Rough figures, taken from calculations and perturbed at random.

Within approximate r2SCAN, the segregation energy per defect for the Σ5(310) boundary of molybdenum with its compressed atomic site left vacant in a cell enlarged by a factor of 2 comes to -1.2 eV.
[approximate r2SCAN (Ansatz, relaxing)] The segregation energy per defect for the S-doped Cu Σ3(110) twist GB (interstitial site 1) is about -0.30 eV.
Method: approximate r2SCAN; property: segregation energy per defect; structure: a Σ17(410) grain boundary in W with F in hole 2 and S in hole 3 and O for its roomy atom; value: -2.95 eV.
For a Σ19(331) rhodium grain boundary containing an interstitial sulfur impurity at site 1, we find the approximate r2SCAN (Ansatz, on a learned potential's structure, grain ang: 18, mesh ang: 32, relaxed ang: 12) segregation energy per defect to be -1.57 eV.
For reference, the approximate r2SCAN (Ansatz, mesh ang: 45) segregation energy per defect for the Co Σ27(115) GB with Si segregated to the small-volume substitutional site is about -0.15 eV.
